Estimated by a model fitted to DFT

We ran estimated r2SCAN+rVV10 on a Ta (110) coating on PbF₂ (110) (remark: this method failed a lab check: a work of adhesion's change between two substrates) and found that its work of separation is 1.6 J/m².
When the tetragonal WB (112)/orthorhombic ThS₂ (100) interface is calculated with estimated r2SCAN+rVV10 (remark: this method failed a lab check: work of separation), the work of separation is 1.61 J/m².
We ran estimated r2SCAN+rVV10 on an Ag (001) coating on Sn-terminated SrSnO₃ (010) (remark: this method failed a lab check: a work of adhesion's change between two substrates) and found that its work of separation is 1.24 J/m².
We ran estimated r2SCAN+rVV10 on the tetragonal Hf₃Si₂ (110)/cubic Laves phase NdPt₂ (111) interface and found that its work of separation is 4.08 J/m².
When the spinel ZnCr₂O₄ (110)/rock-salt KH (100) interface is calculated with estimated r2SCAN+rVV10, the work of separation is 1.09 J/m².
We ran estimated r2SCAN+rVV10 on Pnma BaCu2S2(100) on Fm-3m ThO2(111) and found that its work of separation is 1.02 J/m².
When Pnma LaGaO3(100) on P21/c SrNb2O6(010) is calculated with estimated r2SCAN+rVV10, the work of separation is 2.08 J/m².
We ran estimated r2SCAN+rVV10 on the cubic LaRu₂ (111)/cubic Li₂Te (111) interface (remark: this method failed a lab check: work of separation) and found that its work of separation is 1.2 J/m².
We ran estimated r2SCAN+rVV10 on the A15 Nb₃Au (100)/δ-Ni₂Si (100) interface and found that its work of separation is 4.59 J/m².
We ran estimated r2SCAN+rVV10 on the AuCu3-type TmIn₃ (100)/pyrite-type PdSb₂ (100) interface and found that its work of separation is 1.74 J/m².
When the tetragonal TiAlN₂ (110) [rock salt (100)]/Mn5Si3-type Y₅Si₃ (101̄0) interface is calculated with estimated r2SCAN+rVV10, the work of separation is 1.67 J/m².
We ran estimated r2SCAN+rVV10 on P-3m1 ZrTe2(0001) on P6/mmm YGa2(0001) and found that its work of separation is 2.27 J/m².